A fitted model's guesses for possibly hypothetical materials (not simulated directly)

ML-DD-r2SCANH with spin-orbit coupling gives Li3Mg3AlP4 (F-43m) an estimated band-gap energy of 2.6 eV.

ML-DFT-HSE06 gives Li5La5H8Cl12 (P-1) an estimated band-gap energy of 4.3 eV.

ML-DD-r2SCANH with spin-orbit coupling predicts that pyrochlore In2Pt2O7 has an estimated band-gap energy of 3.3 eV.

ML-DFT-HSE06 predicts that Na5BiTe2Pt2Se4 (I4) has an estimated band-gap energy of 1.3 eV.

ML-HSEsol gives Tl2NaInBr6 (Fm-3m) an estimated band-gap energy of 3.2 eV.

ML-HSEsol gives ZnAl2Sb2O7 (R32) an estimated band-gap energy of 4.5 eV.

ML-DFT-HSE06 gives Ba2ZnO3 (Cmcm) an estimated band-gap energy of 4.1 eV.

ML-DFT-HSE06 predicts that Sr8Ca4Sb3As3I6 (P2/m) has an estimated band-gap energy of 1.8 eV.

ML-DFT-HSE06 gives Ba2Ca2SbPO (I4mm) an estimated band-gap energy of 1.0 eV.

ML-DFT-HSE06 predicts that FePS4 (I-4) has an estimated band-gap energy of 2.2 eV.

ML-GW (G0W0@HSE06) gives YAuSn (F-43m) an estimated band-gap energy of 0.3 eV.

ML-DFT-HSE06 gives Sr2(SO4)2·H2O (P3121) an estimated band-gap energy of 7.6 eV.

ML-DFT-HSE06 predicts that MnF3·3H2O (P21/c) has an estimated band-gap energy of 3.7 eV.

ML-DFT-HSE06 predicts that Hg2ZnTe3 (Cc) has an estimated band-gap energy of 0.6 eV.

ML-DFT-HSE06 gives TlLuP2S6 (P21) an estimated band-gap energy of 3.2 eV.

ML-DD-RSH-CAM with spin-orbit coupling gives CsKZn2As2 (P-3m1) an estimated band-gap energy of 1.4 eV.

ML-DFT-HSE06 predicts that CuZn2CaO4 (P-3m1) has an estimated band-gap energy of 2.1 eV.

ML-DFT-HSE06 gives LaZnSiH (P3m1) an estimated band-gap energy of 0.5 eV.

ML-DFT-HSE06 predicts that ThIrSb (Pnma) has an estimated band-gap energy of 0.0 eV.

ML-HSEsol gives MgGa2C2 (P42/nmc) an estimated band-gap energy of 1.5 eV.

ML-DFT-HSE06 gives Na(H2S)(SeH) (C2/m) an estimated band-gap energy of 4.1 eV.

ML-DFT-HSE06 gives In5As4P (Cm) an estimated band-gap energy of 0.6 eV.

ML-DFT-HSE06 gives CdSnBi2 (Fm-3m) an estimated band-gap energy of 0.0 eV.

ML-DFT-HSE06 gives Co2P4PdPtO14 (C2) an estimated band-gap energy of 2.7 eV.